Surrogate-model predictions for real and hypothetical materials.

Formula, Symmetry, Method, Universal anisotropy index
orthorhombic GaPtV4, Cmc2_1, ML-DFT-r2SCAN, 0.34
monoclinic WCoLaLiO6, Cc, ML-r²SCAN+U, 0.243
TiAuZnAl, Pmmm, ML-DFT-r2SCAN, 0.69
tetragonal Rh4VMg3, I4/mmm, ML-DFT-r2SCAN, 0.086